At the ML-r²SCAN+rVV10 level, orthorhombic Sr₂MgAs₂ (No. 36) (at T = 300 K) shows a lattice thermal diffusivity α_L of 2.1 mm²/s. According to ML-r²SCAN, Nd2SiO4(CN2) (P-1) (at 300 K) has a lattice thermal diffusivity α_L of 1.1 mm²/s. At the ML-r²SCAN level, monoclinic MnTiS₃ (No. 11) (at T = 300 K) shows a lattice thermal diffusivity α_L of 1.9 mm²/s. At the ML-r²SCAN level, Ca3Cu4O7 (Cmmm) (at 300 K) shows a lattice thermal diffusivity α_L of 1.7 mm²/s. According to ML-r²SCAN+rVV10, monoclinic Al₂TeS₂ (No. 14) (at T = 300 K) has a lattice thermal diffusivity α_L of 2.0 mm²/s. At the ML-r²SCAN level, monoclinic BaCuBiSe₃ (No. 11) (at T = 300 K) shows a lattice thermal diffusivity α_L of 0.7 mm²/s. According to ML-r²SCAN+rVV10, monoclinic Cs₂Pr₆N₂Te₇ (No. 12) (at T = 300 K) has a lattice thermal diffusivity α_L of 0.7 mm²/s. According to ML-r²SCAN+rVV10, ZnIn2Se3S (P1) (at 300 K) has a lattice thermal diffusivity α_L of 3.8 mm²/s. According to ML-r²SCAN, orthorhombic BiScSe₃ (No. 62) (at T = 300 K) has a lattice thermal diffusivity α_L of 1.0 mm²/s. At the ML-r²SCAN level, monoclinic LuMo₂O₇F (No. 13) (at T = 300 K) shows a lattice thermal diffusivity α_L of 1.2 mm²/s. At the ML-r²SCAN+rVV10 level, hexagonal Na₂Te₂ (sodium ditelluride) (No. 189) (at T = 300 K) shows a lattice thermal diffusivity α_L of 0.6 mm²/s. According to ML-r²SCAN, BaNd2CoS5 (I4/mcm) (at 300 K) has a lattice thermal diffusivity α_L of 0.9 mm²/s. According to ML-r²SCAN+rVV10, RbLaS2 (Pm) (at 300 K) has a lattice thermal diffusivity α_L of 2.3 mm²/s. According to ML-r²SCAN+rVV10, monoclinic Mg₇Be₈InS₁₆ (No. 3) (at T = 300 K) has a lattice thermal diffusivity α_L of 4 mm²/s. According to ML-r²SCAN+rVV10, orthorhombic HfTa₂O₇ (No. 33) (at T = 300 K) has a lattice thermal diffusivity α_L of 1.9 mm²/s. At the ML-r²SCAN+rVV10 level, Sr15HfO17 (Pmm2) (at 300 K) shows a lattice thermal diffusivity α_L of 2.1 mm²/s. At the ML-r²SCAN level, monoclinic CaSc₂O₄ (calcium scandate) (No. 4) (at T = 300 K) shows a lattice thermal diffusivity α_L of 1.9 mm²/s. At the ML-r²SCAN level, monoclinic RaMg₃(P₂O₇)₂ (No. 14) (at T = 300 K) shows a lattice thermal diffusivity α_L of 1.3 mm²/s. According to ML-r²SCAN+rVV10, triclinic TlGd₂Ag₃Se₅ (No. 2) (at T = 300 K) has a lattice thermal diffusivity α_L of 0.31 mm²/s. According to ML-r²SCAN+rVV10, WMo3S2F6 (P3m1) (at 300 K) has a lattice thermal diffusivity α_L of 3.7 mm²/s. At the ML-r²SCAN level, orthorhombic Mg₄O(VO₄)₂ (No. 62) (at T = 300 K) shows a lattice thermal diffusivity α_L of 1.6 mm²/s. At the ML-r²SCAN level, orthorhombic GdZn₃O₂(SeO₃)₂Cl (No. 59) (at T = 300 K) shows a lattice thermal diffusivity α_L of 0.6 mm²/s. According to ML-r²SCAN, triclinic Li₂Sc₆Cu₂O₁₁ (No. 2) (at T = 300 K) has a lattice thermal diffusivity α_L of 2.0 mm²/s. At the ML-r²SCAN level, hexagonal NaSm₃SiS₇ (No. 173) (at T = 300 K) shows a lattice thermal diffusivity α_L of 1.3 mm²/s.